Estimated by a model fitted to DFT

Task: estimate the ML-estimated r²SCAN+rVV10 result for TiAl(101) on BiOCl(001) (matlockite structure) (remark: this method failed a lab check: a work of adhesion's change between two substrates).
Answer: work of separation 0.57 J/m2

Task: estimate the ML-estimated r²SCAN+rVV10 result for FePt(001) [P4/mmm]/CdSe(100) [F-43m] (remark: this method failed a lab check: work of separation).
Answer: work of separation 2.16 J/m2